Surrogate-model predictions

Formula & Space group & System & Method & Remark & Result \\
\hline
3C-SiC & F-43m & silicon vacancy beside a platinum atom occupying a carbon site & ML-estimated HSE06 & shallow levels aren't counted & energy of the +3/+2 transition above the valence band top 0.24 eV \\
polar orthorhombic HfO2 & - & nearest-neighbour pair of the Cd_Hf substitutional defect and Na on the Hf sublattice & surrogate HSE06 & shallow levels aren't counted & transition level above valence band (-2/-3) 1.6 eV \\